Machine-learning estimates for possibly hypothetical materials (not first-principles results)

At the ML-r²SCAN with HSE06 band edges level, Cu in an interstitial position (Cu(i)) in WO3 in P21/c (at the chemical potential limit most favorable to the defect) (remark: further charges may be stable) shows a formation energy with Fermi level in mid gap of -1.17 eV.
At the ML-r²SCAN with HSE06 band edges level, Er on Cu's site in AgCuIn2S4 in I-42m (in the growth that favours it most) (remark: further charges may be stable) shows a formation energy with Fermi level in mid gap of 1.50 eV.
At the ML-r²SCAN with HSE06 band edges level, a F-for-Te substitution (F(Te)) in YCuTeS in P21/c (at the chemical potential limit most favorable to the defect) (remark: further charges may be stable) shows a formation energy with Fermi level in mid gap of 1.97 eV.
According to ML-r²SCAN with HSE06 band edges, Ga on Ca's site in Ca3GaN3 in P21/c (in the growth that favours it most) (remark: further charges may be stable) has a formation energy with Fermi level in mid gap of 1.62 eV.
According to an ML model of the study of a defect (r²SCAN, against HSE06's band edges), a Mn-for-Fe substitution (Mn(Fe)) in FeAg5F8 in I-4m2 (remark: further charges may be stable) has a defect's formation energy in mid-gap, under the growth that favours it of 0.05 eV.
According to ML-r²SCAN+rVV10 with HSE06 band edges, a Bi self-interstitial (Bi(i)) in CaBe2Bi2 in P-3m1 (at the chemical potential limit most favorable to the defect) (remark: further charges may be stable) has a formation energy with Fermi level in mid gap of 3.59 eV.
At the ML model of the study of a defect (r²SCAN+rVV10, against HSE06's band edges) level, H in an interstitial position (H(i)) in S in P3121 (remark: further charges may be stable) shows a defect's formation energy in mid-gap, under the growth that favours it of 1.61 eV.
At the ML-r²SCAN with HSE06 band edges level, K on Ba's site in Ba2MgGe2O7 in P-421m (in the growth that favours it most) (remark: further charges may be stable) shows a formation energy with Fermi level in mid gap of 0.41 eV.
According to an ML model of the study of a defect (r²SCAN, against HSE06's band edges), a Ge-for-Cd substitution (Ge(Cd)) in Cd3BeS4 in I-42m (remark: further charges may be stable) has a defect's formation energy in mid-gap, under the growth that favours it of 0.87 eV.
At the ML model of the study of a defect (r²SCAN+rVV10, against HSE06's band edges) level, interstitial Pt in TbCuS2 in P21/c (remark: further charges may be stable) shows a defect's formation energy in mid-gap, under the growth that favours it of 2.30 eV.
At the ML-r²SCAN with HSE06 band edges level, the Zn vacancy (V(Zn)) in Mg4ZnO5 in C2/m (at the chemical potential limit most favorable to the defect) (remark: further charges may be stable) shows a formation energy with Fermi level in mid gap of 0.51 eV.
According to ML-r²SCAN with HSE06 band edges, Mg on Lu's site in LaLuO3 in Pnma (in the growth that favours it most) (remark: further charges may be stable) has a formation energy with Fermi level in mid gap of -1.04 eV.
At the ML model of the study of a defect (r²SCAN, against HSE06's band edges) level, the C vacancy (V(C)) in AlGe29C29Sb in P31m (remark: further charges may be stable) shows a defect's formation energy in mid-gap, under the growth that favours it of 1.90 eV.
At the ML-r²SCAN with HSE06 band edges level, a Cr-for-Mo substitution (Cr(Mo)) in ErSb4Mo3O20F in P21/c (at the chemical potential limit most favorable to the defect) (remark: further charges may be stable) shows a formation energy with Fermi level in mid gap of 2.19 eV.
At the ML-r²SCAN with HSE06 band edges level, V on Ca's site in CaAgSb in Pnma (in the growth that favours it most) (remark: further charges may be stable) shows a formation energy with Fermi level in mid gap of 1.03 eV.
According to ML-r²SCAN with HSE06 band edges, the Gd vacancy (V(Gd)) in GdAsO4 in C2/m (at the chemical potential limit most favorable to the defect) (remark: further charges may be stable) has a formation energy with Fermi level in mid gap of 3.37 eV.
At the ML-r²SCAN with HSE06 band edges level, a F-for-O substitution (F(O)) in perovskite InBiO3 in Pna21 (at the chemical potential limit most favorable to the defect) (remark: further charges may be stable) shows a formation energy with Fermi level in mid gap of 0.33 eV.
According to an ML model of the study of a defect (r²SCAN, against HSE06's band edges), Cl in an interstitial position (Cl(i)) in In3LuO6 in Ia-3 (remark: further charges may be stable) has a defect's formation energy in mid-gap, under the growth that favours it of 4.39 eV.
According to an ML model of the study of a defect (r²SCAN+rVV10, against HSE06's band edges), H in an interstitial position (H(i)) in KAgSnTe2 in Pnma (remark: further charges may be stable) has a defect's formation energy in mid-gap, under the growth that favours it of 1.60 eV.
According to ML-r²SCAN with HSE06 band edges, In on the Bi site (In(Bi)) in Bi3In5S12 in C2/m (at the chemical potential limit most favorable to the defect) (remark: further charges may be stable) has a formation energy with Fermi level in mid gap of 0.50 eV.
According to ML-r²SCAN with HSE06 band edges, a Ga-for-Zr substitution (Ga(Zr)) in CoZr3S6 in Pc (at the chemical potential limit most favorable to the defect) (remark: further charges may be stable) has a formation energy with Fermi level in mid gap of 1.12 eV.
According to ML-r²SCAN with HSE06 band edges, S on the Se site (S(Se)) in AgBSeS in Cc (at the chemical potential limit most favorable to the defect) (remark: further charges may be stable) has a formation energy with Fermi level in mid gap of 0.06 eV.
At the ML-r²SCAN with HSE06 band edges level, an O-for-N substitution (O(N)) in AlN in P63mc (at the chemical potential limit most favorable to the defect) (remark: further charges may be stable) shows a formation energy with Fermi level in mid gap of -0.31 eV.
At the ML-r²SCAN with HSE06 band edges level, interstitial S in SrMnOS in Pnma (in the growth that favours it most) (remark: further charges may be stable) shows a formation energy with Fermi level in mid gap of 1.79 eV.
According to ML-r²SCAN+rVV10 with HSE06 band edges, Ge on the Se site (Ge(Se)) in Sr8Sn2GeSe9S2 in P1 (at the chemical potential limit most favorable to the defect) (remark: further charges may be stable) has a formation energy with Fermi level in mid gap of 2.53 eV.
At the ML-r²SCAN with HSE06 band edges level, a Cl-for-O substitution (Cl(O)) in TiNb3O6 in R-3 (at the chemical potential limit most favorable to the defect) (remark: further charges may be stable) shows a formation energy with Fermi level in mid gap of 1.49 eV.
According to ML-r²SCAN+rVV10 with HSE06 band edges, C on O's site in P2O5 in Pnma (in the growth that favours it most) (remark: further charges may be stable) has a formation energy with Fermi level in mid gap of 3.91 eV.
At the ML-r²SCAN with HSE06 band edges level, the Al vacancy (V(Al)) in AgAlS2 in I-42d (at the chemical potential limit most favorable to the defect) (remark: further charges may be stable) shows a formation energy with Fermi level in mid gap of 2.18 eV.
According to an ML model of the study of a defect (r²SCAN+rVV10, against HSE06's band edges), an O-for-S substitution (O(S)) in Lu2Se2S in Immm (remark: further charges may be stable) has a defect's formation energy in mid-gap, under the growth that favours it of 1.50 eV.
At the ML model of the study of a defect (r²SCAN, against HSE06's band edges, with one trapped carrier's self-interaction removed) level, an I-for-Se substitution (I(Se)) in Ga2Se3 in Cc (remark: further charges may be stable) shows a defect's formation energy in mid-gap, under the growth that favours it of 1.20 eV.
At the ML model of the study of a defect (r²SCAN, against HSE06's band edges) level, B in an interstitial position (B(i)) in Hg3CdSe4 in Pmn21 (remark: further charges may be stable) shows a defect's formation energy in mid-gap, under the growth that favours it of 0.54 eV.
At the ML-r²SCAN with HSE06 band edges level, a N-for-Se substitution (N(Se)) in CuCrSe2 in R3m (at the chemical potential limit most favorable to the defect) (remark: further charges may be stable) shows a formation energy with Fermi level in mid gap of 1.86 eV.